Bi2Mg2O7 (Imma, no. 74) was studied in ML-hybrid DFT (HSE06), where its ion-clamped dielectric constant equals 4.5. Ga6Cu3Si3Rh3S19 (P1, no. 1) was studied in ML-DFT (r2SCAN), where its ion-clamped dielectric constant equals 9. Within ML-hybrid DFT (HSE06), NaLi4AsO8Se (P21, no. 4) is found to have an ion-clamped dielectric constant of 2.5. InCdPSe (R3m, no. 160) was studied in ML-DFT (r2SCAN), where its electronic dielectric permittivity εel (r2SCAN meta-GGA) equals 8. Mg4O9As2 (R-3m, no. 166) was studied in ML-hybrid DFT (HSE06), where its ion-clamped dielectric constant equals 2.8. Within ML-hybrid DFT (HSE06), CoHgF6 (P-1, no. 2) is found to have an ion-clamped dielectric constant of 3.2. Within ML-DFT (r2SCAN), Gd2SiO5 (gadolinium oxyorthosilicate) (C2/c, no. 15) is found to have an ion-clamped dielectric constant of 3.5. AlIn4LiSe3S5 (R3m, no. 160) was studied in ML-DFT (r2SCAN), where its ion-clamped dielectric constant equals 6.6. MgS2O7 (magnesium pyrosulfate) (P-1, no. 2) was studied in ML-DFT (r2SCAN), where its ion-clamped dielectric constant equals 2.2. Within ML-DFT (r2SCAN), Ag6In6B3SbSe12S4 (I-4, no. 82) is found to have an electronic dielectric permittivity εel (r2SCAN meta-GGA) of 9. Within ML-DFT (r2SCAN), Ca3(PO4)2 (R-3m) is found to have an electronic dielectric permittivity εel (r2SCAN meta-GGA) of 3.0. Within ML-DFT (r2SCAN), TaRb5S5 (C2/c, no. 15) is found to have an ion-clamped dielectric constant of 3.3. SnZrSr2O6 (P21/c, no. 14) was studied in ML-DFT (r2SCAN), where its electronic dielectric permittivity εel (r2SCAN meta-GGA) equals 4.0. YLiGe2Se4 (Cm, no. 8) was studied in ML-hybrid DFT (HSE06), where its ion-clamped dielectric constant equals 11. C8H9BrOS (P-1, no. 2) was studied in ML-DFT (r2SCAN), where its electronic dielectric permittivity εel (r2SCAN meta-GGA) equals 3.0. Within ML-DFT (r2SCAN), Co9Sc6Mg3Y2O24 (C2/m, no. 12) is found to have an ion-clamped dielectric constant of 4.9. Within ML-DFT (r2SCAN), Zn4Li2P2SO (R3m, no. 160) is found to have an electronic dielectric permittivity εel (r2SCAN meta-GGA) of 6.7. LiBa4BiTe3 (Pmmn) was studied in ML-DFT (r2SCAN), where its electronic dielectric permittivity εel (r2SCAN meta-GGA) equals 6.4. Ba11Zn3Te9H20Ru2Pt3 (Pnma) was studied in ML-DFT (r2SCAN), where its ion-clamped dielectric constant equals 6.8. Within ML-hybrid DFT (HSE06), GdK2F5 (Pnma, no. 62) is found to have an ion-clamped dielectric constant of 2.1. Within ML-hybrid DFT (HSE06), B3AsO3 (Cm, no. 8) is found to have an ion-clamped dielectric constant of 4.0. Within ML-DFT (r2SCAN), Gd2MgO4 (Fd-3m, no. 227) is found to have an electronic dielectric permittivity εel (r2SCAN meta-GGA) of 3.7. TiAg2Te3O12 (C2/m, no. 12) was studied in ML-hybrid DFT (HSE06), where its ion-clamped dielectric constant equals 4.0. Within ML-DFT (r2SCAN), Cd2CaZnSe4 (I-42m, no. 121) is found to have an electronic dielectric permittivity εel (r2SCAN meta-GGA) of 5.5.